Estimates, from a fitted model

Columns: ML-estimated bulk modulus [GPa]; ML-estimated thermal conductivity [W/m·K]; ML-estimated Debye characteristic temperature [K]
Y3ONS2 = 93 3.2 370
Dy3Se4 = 79 3.0 240
P6Sc = 61 5.8 440
TmGa3B4O12 (R32) = 178 4.8 590
NaY0.49Yb0.51F4 (I4_1/a, #88) = 69 2.6 380
InZnO3 = 169 11 430
Mn2AlF5 = 82 2.8 430
Pr3C2Br3 = 38.6 9 200
AuF = 28.6 2.0 110
V2Te5 (C2/c, #15) = 37.1 2.5 180
LaCoS3 = 77 1.7 320
LaPd2.4Cu0.6P0.35 = 106 18 230
HoInAgC (P6_3/mmc, #194) = 94 19 270
K3Sr5Mg8F29 = 67 2.0 430
Ge2CS = 39.4 13 290
Lu2Fe3 = 97 11 280
Au0.98Gd0.02 = 165 130 160
BiP = 43.8 7.7 180
MoIrO4 = 251 10 450
Bi2SI = 36.0 0.68 130
PrVO3F = 116 1.9 410
Sc0.5Zr0.4F3.5 = 66 4.3 450
CeInO3 = 155 4.1 400
ZrNb2 = 139 16 200
P4N = 37.7 16 370
Ce2B2K5 = 10.7 10 140
FeNO3 (R-3c, #167) = 71 5.8 420
La3ScO3 = 79 5.9 300
Ta0.7W0.3B = 325 45 550
Na0.1Li0.9NbO3 = 121 3.2 530
Ba0.92Ni4Sb8.5Sn3.5 = 78 14 260
K3In2Br9 = 13.1 0.53 130